ML estimates for known or invented materials (not simulated directly).

ZnInPS (R3m) by ML-DFT (r2SCAN) -> ε_∞ (r2SCAN) 7.37
NaDyO₂ (P2₁/c) by ML-DFT (r2SCAN) -> electronic contribution to the dielectric constant 3.34
SbMnS2Cl (P-31c) by ML-r2SCAN+rVV10 and PBEsol+U -> electronic contribution to the dielectric constant 8.4
C₇H₇NS₅ (P2₁/c) by ML-r2SCAN and r2SCAN+rVV10 -> electronic contribution to the dielectric constant 3.79
YSmO₃ (Pnn2) by ML-DFT (r2SCAN) -> electronic contribution to the dielectric constant 4.05
MoN₂ (molybdenum dinitride) (Fd3̄m) by ML-DFT (r2SCAN) -> ε_∞ (r2SCAN) 11.9
Li2BaMo2O8 (C2/c) by ML-r2SCAN and HSE06 -> electronic contribution to the dielectric constant 2.92
Mg₉Be₃Nb₈Ni₄O₃₆ (P321) by ML-DFT (r2SCAN) -> electronic contribution to the dielectric constant 4.44
BaY₄O₇ (C2/c) by ML-hybrid DFT (HSE06) -> electronic contribution to the dielectric constant 3.33
CH₅BN₂S (Pnma) by ML-DFT (r2SCAN) -> ε_∞ (r2SCAN) 2.93
BaY2S4 (Pnma) by ML-hybrid DFT (HSE06) -> electronic contribution to the dielectric constant 5.23
Bi5O6N (P-6m2) by ML-DFT (r2SCAN) -> ε_∞ (r2SCAN) 6.43
YAgNiF₆ (C2/c) by ML-hybrid DFT (HSE06) -> electronic contribution to the dielectric constant 2.27
AcAlO₃ (R3c) by ML-DFT (r2SCAN) -> ε_∞ (r2SCAN) 4.24
CaMn4O8 (P21/c) by ML-r2SCAN+U and HSE06 -> electronic contribution to the dielectric constant 4.80
Mo2B2O9 (C2/m) by ML-DFT (r2SCAN) -> electronic contribution to the dielectric constant 4.31